Properties predicted by machine learning for real and hypothetical materials (not first-principles results):

We ran ML-HSE06 on MnLu2Te6 in C2/m and found that its predicted band gap is 0.00 eV.
When amorphous Zn60Mg22Zr10Si8 oxide is calculated with ML-r2SCAN+rVV10 (remark: a learned potential made the glass), the density is 4.72 g/cm³.
We ran ML-LDA on the (013) surface of Ti5ON4 in Immm and found that its work function is 3.06 eV.
When melt-quenched amorphous Ga17Ge15As42Se26 is calculated with ML-r2SCAN with HSE06's shift (remark: a learned potential made the glass; this method failed a lab check), the predicted Tauc gap is 0.94 eV.
When a dilute Se solute in tetragonal Sn (tin) in I4_1/amd, tetragonal is calculated with ML-r2SCAN, the heat of solution from its element is -0.20 eV.
We ran ML-r2SCAN and r2SCAN+rVV10 on trigonal Cd2Li4As2S in P-3m1, trigonal and found that its static dielectric constant is 17.0.
We ran ML-r2SCAN+rVV10 on a (102)-oriented monoclinic barium calcium zinc antimonide BaCaZnSb2 surface in P2_1/c, monoclinic and found that its ionization energy is 3.46 eV.
We ran ML-r2SCAN on an amorphous SiO2/HfO2 stack with an oxide layer whose cations are 50% niobium and 50% tungsten (remark: a learned potential made the glass; this method failed a lab check; the HfO2 is largely crystalline) and found that its threshold shift is -0.215 V.